Learned estimates of DFT results for materials that may not exist:

1. Ag, Bi in dilute solid solution: ML-r2SCAN meta-GGA dissolution energy from the elemental solute 0.6 eV
2. orthorhombic CsNaPt [Pnma]: ML-r2SCAN meta-GGA estimated band gap 1.5 eV
3. In(101)/fluorite-type SrF$_2$(111) interface: ML-r2SCAN+rVV10 with HSE06 band edges barrier height Φ$_{Bn}$ 3.1 eV
4. a-In$_{0.75}$Ga$_{0.18}$Sn$_{0.07}$O$_{1.535}$: ML-r2SCAN+rVV10 (remark: a learned potential made the glass) density 6.6 g/cc
5. tetragonal Ta$_{16}$GaIr$_2$Pd$_7$ [P$\bar{4}$m2]: ML-r2SCAN meta-GGA shear modulus G 92 GPa
6. Y2MgSc2Ga2N6 [Pc]: ML-r2SCAN meta-GGA estimated band gap 1.1 eV
7. rhombohedral K$_2$Li$_2$ZnAs$_2$(0001) [R$\bar{3}$m]: ML-r2SCAN+rVV10 ionisation energy 2.0 eV
8. CuZn(110)/TiAl-terminated antiperovskite-type Ti$_3$AlC(001) interface: ML-r2SCAN+rVV10 (remark: this method failed a lab check) W$_{sep}$ 2.8 J m-2